Crystal; Symmetry; Case; Theory; Remark; Result
K₂Pt(111) covered by NbB₂(11-20); -; -; ML-r2SCAN+rVV10 with HSE06 band edges; this method failed a lab check; ΦBn 0.17 eV
amorphous Si₂₇As₁₆Se₃₀Te₂₇; -; -; ML-r2SCAN+rVV10; a learned potential made the glass; E-modulus 16.0 GPa
BaSr₂MgSi₂O₈; P-3m1, No. 164; Al_Mg defect, in the growth that favours it most; ML-r2SCAN with HSE06 band edges; further charges may be stable; defect formation energy E^f for a mid-gap Fermi level -0.19 eV
MnSn; Pm-3m, No. 221; (1 1 0) surface plane; an ML model of the study of adsorption in HSE06 (starting from r2SCAN+rVV10's structures); -; E_ads(S) from HSE06 -1.18 eV
β-Ga₂O₃(-201)–TaCr₂ interface; -; -; ML-r2SCAN meta-GGA; -; energy per unit interface area -1.02 J/m²
C₆H₁₆Ni₂O₆P₂Pb; C2/c, No. 15; -; ML-r2SCAN+rVV10; -; hole mass 8.4 m0
Ta₃AlC₂(0001)/Ta₄N₅(001) interface; -; -; ML-r2SCAN+rVV10; this method failed a lab check; work of separation (WoS) 3.43 J/m²
LaPd₈In₂; C2/m, No. 12; -; ML-GGA-PBEsol; -; shear modulus of elasticity 38.4 GPa